Machine-learning estimates, not calculations

{"compound": "R-3c LaAlO3(10-14) on P-31m BaSb2O6(10-11)", "method": "ML-predicted r2SCAN+rVV10", "work of separation [J/m²]": 1.4}
{"compound": "tetragonal BaMoO4(001) covered by cubic PtP2(100)", "method": "ML-predicted r2SCAN+rVV10", "work of separation [J/m²]": 0.8}
{"compound": "tetragonal ZnSnP2(100) covered by hexagonal Mg(0001)", "method": "ML-predicted r2SCAN+rVV10", "remark": "this method failed a lab check: work of separation", "work of separation [J/m²]": 1}
{"compound": "I41/a AgTcO4(112) on P63mc CdS(11-20)", "method": "ML-predicted r2SCAN+rVV10", "work of separation [J/m²]": 0.7}
{"compound": "B1 KF(100) covered by trigonal Co2AlSi2(0001)", "method": "ML-predicted r2SCAN+rVV10", "remark": "this method failed a lab check: work of separation", "work of separation [J/m²]": 0.4}
{"compound": "Fd-3m LiGa(111) on R-3m KDyS2(10-11)", "method": "ML-predicted r2SCAN+rVV10", "remark": "this method failed a lab check: work of separation", "work of separation [J/m²]": 0.8}
{"compound": "Hf(0001) coating on corundum-structured Al2O3(11−20)", "method": "ML-predicted r2SCAN+rVV10", "remark": "this method failed a lab check: a work of adhesion's change between two substrates", "work of separation [J/m²]": 2.3}
{"compound": "cubic Cu3Au(110) covered by hexagonal Mo2GaC(0001)", "method": "ML-predicted r2SCAN+rVV10", "work of separation [J/m²]": 4}
{"compound": "Ga(010) on RuSi(110) (caesium chloride structure)", "method": "ML-predicted r2SCAN+rVV10", "remark": "this method has passed no lab check, and failed one on pairs that react", "work of separation [J/m²]": 2.4}
{"compound": "4H-CdBr2(0001) [4H polytype] covered by monoclinic Ni3Sn4(100)", "method": "ML-predicted r2SCAN+rVV10", "remark": "this method failed a lab check: work of separation", "work of separation [J/m²]": 0.6}
{"compound": "tetragonal Sr3Ti2O7(001) covered by cubic CoCr2O4(110)", "method": "ML-predicted r2SCAN+rVV10", "work of separation [J/m²]": 1.3}
{"compound": "cubic Fe(100) covered by face-centered cubic Au(100)", "method": "ML-predicted r2SCAN+rVV10", "work of separation [J/m²]": 4}